These calculated values have been blurred a little, so none is exact

Crystal; Space group; System; Theory; Remark; Result
Hf0.5Zr0.5O2 in hafnia's polar orthorhombic form, with Hf and Zr in alternate (001) planes; -; F_O-Si_Hf pair; approximate HSE06; "some electrons of F_O–Si_Hf(-5) may be the host's own; F_O–Si_Hf(-5) may not be converged; some electrons of Si_Hf(-2) may be the host's own"; reaction energy gain for F_O(-1) + Si_Hf(-2) + 2 e⁻ → F_O–Si_Hf(-5) 0.64 eV
diamond cubic Si; Fd-3m; interstitial N atom as a nearest neighbour of N at a site normally held by Si; approximate HSE06; -; binding energy of the complex formed via N_Si(0) + N_i(0) → N_Si–N_i(0) 2.25 eV
HfO2; Pca21; La atom occupying a Hf site paired with La on the Hf site; approximate HSE06; -; binding energy associated with La_Hf(0) + La_Hf(0) → La_Hf–La_Hf(0) 1.01 eV
bulk 2H-MoS2; -; substitutional F on the S site and one Nb atom in place of a host Mo atom on neighbouring sites; approximate HSE06; -; energy of the 0/-1 transition above the valence band top 1.24 eV
4H-SiC; P63mc; Ga on Si's site next to S on C's site; approximate HSE06; -; binding energy of the complex formed via Ga_Si(-1) + S_C(+2) → Ga_Si–S_C(+1) 1.38 eV
alpha-quartz SiO2; P3221; C_O-Mg_Si pair; approximate HSE06; -; (-1/-2) level measured from the valence band maximum 5.98 eV
alpha-Al2O3; R-3c; nearest-neighbor pair of magnesium replacing an aluminum atom and substitutional magnesium on the aluminum sublattice; approximate HSE06; -; (0/-1) level measured from the valence band maximum 1.11 eV
wurtzite GaN; -; F_i interstitial beside substitutional P on the N sublattice; approximate HSE06; F_i can rearrange into a lower defect; binding energy of the neutral pair 0.45 eV